Estimates, from a fitted model

Each compound, then its ML-estimated volume per atom [Å³]
NaNb4Tl3V2O17, 15.09
CsTi2P3O12, 13.52
NdCd2, 25.1
BaInAlO4, 15.35
Cs2TbO3, 22.2
LaNi2SbO, 16.61
Cd4Bi6Se13 (P2_1/m, no. 11), 27.3
Te6MoH5O3F3, 18.14
CaSiGeO5, 10.94
Cs4Rb2CrPd2F17, 19.49
NaYb(MoO4)2, 13.38
K2Sc2S7, 23.2
H2CI, 17.51
KScTe2, 32.0
SrCa2Si3O9 (P-1, no. 2), 12.95
MnNaO4, 14.11
Pb3MoBr2O5, 20.0
Mo2H6WN4O6, 11.50
NaCo3Sb3H4O12F2 (C2/c, no. 15), 10.73
Li2Al2SiSe6, 23.4
H12Au2C6S3Br6 (P2_1/c, no. 14), 16.38
Mn2BiAsPbO9, 13.09
NdGa2O5, 12.26
Y3Co11B4 (P6/mmm, no. 191), 11.96